Estimates for ideal, clean interfaces

* K(110) deposited on ScPO4(100): surrogate r2SCAN+rVV10 (remark: this method failed a lab check: a work of adhesion's change between two substrates) work of separation 0.7 J/m²
* C49 ZrSi2(010)/body-centered tetragonal In(110) interface: surrogate r2SCAN+rVV10 work of separation 1.9 J/m²
* fcc Co(100)/monoclinic Ni3Sn4(20-1) interface: surrogate r2SCAN+rVV10 work of separation 3 J/m²
* fcc Co(111)/orthorhombic LaRh(010) interface: surrogate r2SCAN+rVV10 work of separation 2.5 J/m²
* tetragonal MnIr(110)/orthorhombic BaZnOS(011) interface: surrogate r2SCAN+rVV10 (remark: this method failed a lab check: work of separation) work of separation 1.6 J/m²
* fcc Ag(100)/hexagonal NiSb(10-11) interface: surrogate r2SCAN+rVV10 work of separation 2.2 J/m²
* Fm-3m Pb(100) on P6422 TaSi2(10-11): surrogate r2SCAN+rVV10 work of separation 1.6 J/m²
* tetragonal CuAu(101)/cubic HfW2(111) interface: surrogate r2SCAN+rVV10 work of separation 4 J/m²